formula & method & Schottky barrier Φ$_n$ [eV] \\
\hline
Cd(0001) on CaMoO4(112) (scheelite structure) & ML-r²SCAN+rVV10 with HSE06 band edges & 0.5 \\
film of CuZn(110) on La$_2$SiO$_5$(100) (X1 oxyorthosilicate structure) & ML-r²SCAN+rVV10 with HSE06 band edges & 2.8 \\
film of Pt(001) on LaInO$_3$(100) (orthorhombic perovskite structure) & ML-r²SCAN+rVV10 with HSE06 band edges & 2.0 \\
film of In(101) on CaSnO$_3$(001) (orthorhombic perovskite structure) & ML-r²SCAN+rVV10 with HSE06 band edges & 0.6 \\
Ir(111) on MgSiN2(100) (β-NaFeO2 structure) & ML-r²SCAN+rVV10 with HSE06 band edges & 3.5 \\
film of Ag(001) on LiAlO$_2$(100) (γ-LiAlO2 structure) & ML-r²SCAN+rVV10 with HSE06 band edges & 2.3 \\
film of CuAu(101) on LaOBr(001) (matlockite structure) & ML-r²SCAN+rVV10 with HSE06 band edges & 1.8 \\
film of CuPd(110) on C(001) (diamond structure) & ML-r²SCAN+rVV10 with HSE06 band edges & 4.5 \\